Approximate values from a learned model for known or invented materials (not first-principles results):

SrMgAsF (No. 129), Sr-site vacancy by ML-r2SCAN with HSE06 band edges (remark: further charges may be stable) => transition level above valence band (0/-1) 0.16 eV
Ca₂Ge (dicalcium germanide) (No. 62), Sb substituting for Ge by ML-r2SCAN with HSE06 band edges (remark: further charges may be stable) => transition level above valence band (0/-1) 0.88 eV
SrCaGe (No. 62), Li substituting for Sr by ML-HSE06 (remark: further charges may be stable) => transition level above valence band (0/-1) 0.00 eV
KSb₂ (No. 12), K-site vacancy by ML-r2SCAN+rVV10 with HSE06 band edges (remark: further charges may be stable) => transition level above valence band (0/-1) 0.03 eV